Formula & Functional & Remark & VBO (film − the substrate) [eV] \\
\hline
ZrO$_{2}$(111) [Fm$\bar{3}$m] on a CaGe$_{2}$O$_{5}$(10$\bar{1}$) [P$\bar{1}$] substrate & ML-r2SCAN+rVV10 with HSE06 band edges & - & 0.2 \\
MoO$_{3}$(100) [Pnma] on a RbDyS$_{2}$(10$\bar{1}$4) [R$\bar{3}$m] substrate & ML-r2SCAN+rVV10 with HSE06 band edges & 4f levels left out & -2.6 \\
MgCN$_{2}$(01$\bar{1}$2) [R$\bar{3}$m] on a Cu$_{2}$ZnGeSe$_{4}$(101) [I$\bar{4}$2m] substrate & ML-r2SCAN+rVV10 with HSE06 band edges & - & -1.6 \\
KMgF$_{3}$(100) [Pm$\bar{3}$m] on a Zn$_{2}$SiO$_{4}$(101) [Imma] [spinel (111)] substrate & ML-r2SCAN+rVV10 with HSE06 band edges & - & -3.0 \\
K$_{2}$Se$_{3}$(110) [Cmc2$_{1}$] on a BaS$_{3}$(101) [P$\bar{4}$2$_{1}$m] substrate & ML-r2SCAN+rVV10 with HSE06 band edges & - & 0.2 \\
LiF(100) [Fm$\bar{3}$m] on a Ga$_{2}$O$_{3}$(01$\bar{1}$2) [R$\bar{3}$c] substrate, lattice match 2 & ML-r2SCAN+rVV10 with HSE06 band edges & - & -2.7 \\
ZrO$_{2}$(111) [Fm$\bar{3}$m] on an Y$_{2}$SiO$_{5}$(10$\bar{1}$) [C2/c] substrate & ML-r2SCAN+rVV10 with HSE06 band edges & - & 0.4 \\
MgGeN$_{2}$(100) [Pna2$_{1}$] on a HfO$_{2}$(111) [Fm$\bar{3}$m] substrate & ML-r2SCAN+rVV10 with HSE06 band edges & - & 1.2 \\
AlSb(110) [F$\bar{4}$3m] on a HfZrO$_{4}$(001) [P2$_{1}$] [ferroelectric hafnia (100)] substrate & ML-r2SCAN+rVV10 with HSE06 band edges & - & 4.1 \\
KCl(100) [Fm$\bar{3}$m] on a ScF$_{3}$(110) [Pm$\bar{3}$m] substrate, lattice match 2 & ML-r2SCAN+rVV10 with HSE06 band edges & - & 3.1 \\
BaSrTi$_{2}$O$_{6}$(110) [I4mm] [perovskite (100)] on an InAs(110) [F$\bar{4}$3m] substrate & ML-r2SCAN+rVV10 with HSE06 band edges & - & -2.5 \\
BAsO$_{4}$(100) [I$\bar{4}$] on a TlSbTe$_{2}$(10$\bar{1}$4) [R$\bar{3}$m] substrate & ML-r2SCAN+rVV10 with HSE06 band edges & - & -6.1 \\